Output of a DFT surrogate for possibly hypothetical materials.

At the ML-r2SCAN level, the AlZn2Cu(0 1 1) surface (Pmmn) shows a γ_surf of 0.99 J/m^2. According to ML-r2SCAN+rVV10 with HSE06 band edges, Im-3m K(110) on an I4_1/a CaZnF4(001) substrate (remark: this method failed a lab check) has an electron barrier height of 0.63 eV. According to ML-r2SCAN, NaH (P6_3/mmc) has a r2SCAN high-frequency relative permittivity of 2.71. According to ML-r2SCAN, Ir4Fe56Cr3Mg (P-6m2) has a formation energy per atom of 0.05 eV per atom. At the ML-r2SCAN+rVV10 level, amorphous Zr83Ti17 oxide (remark: a learned potential made the glass) shows a tensile modulus of 139 GPa. According to ML-r2SCAN, NbZn3 on Ge(110) has an interfacial energy σ of 0.95 J/m^2. At the ML-r2SCAN level, the largely disordered HfSr–Al2O3 interface, with 4.5 O/nm² at the interface (remark: a learned potential made the glass; this method failed a lab check) shows a Φ_m,eff of 3.08 eV. According to ML-r2SCAN+rVV10, Ti as a dilute alloying solute in Sb (R-3m) has an E_sol relative to the pure solute element of 0.70 eV. According to ML-r2SCAN, MnC6 (P6_3/mmc) has a shear modulus of 145 GPa. According to ML-r2SCAN+rVV10 with HSE06 band edges, the In(101)–monolayer h-BN interface (remark: this method failed a lab check) has an electron barrier height of 2.52 eV. According to ML-r2SCAN+rVV10, NiNbS5 (Cmcm) has a predicted bandgap of 0.00 eV. According to ML-r2SCAN, the FeTi4N2(0 0 1) surface (Cmcm) has a γ_surf of 2.44 J/m^2.